Ba2MgCrN4 [Pmmn] by ML-DFT (r2SCAN) => hole mass 1.5 m_e
Mg2MoO6Sb [C2/m] by ML-r2SCAN+U => hole mass 6 m_e
Mn2Nd2O7 [Fd-3m] by ML-r2SCAN+U => hole mass 2.2 m_e
AlSc3Se6 [Cmc2_1] by ML-r2SCAN+rVV10 => hole mass 0.7 m_e
AsCaLi [Pnma] by ML-DFT (r2SCAN) => hole mass 0.4 m_e
RbYPu2V2CuO9 [P-1] by ML-r2SCAN+U => hole mass 7 m_e
BiSe3Tb [R3m] by ML-DFT (r2SCAN) => hole mass 0.7 m_e
KBrO3 (potassium bromate) [P-1] by ML-DFT (r2SCAN) => hole mass 5 m_e
Ba2CeF8 [I4/mmm] by ML-DFT (r2SCAN) => hole mass 7 m_e
Bi2F3O2 [Cc] by ML-r2SCAN+U => hole mass 6 m_e
Ge3K2Sr14Te9 [Pmna] by ML-r2SCAN+rVV10 => hole mass 1.2 m_e
BBaF6Li [P2_1] by ML-DFT (r2SCAN) => hole mass 18 m_e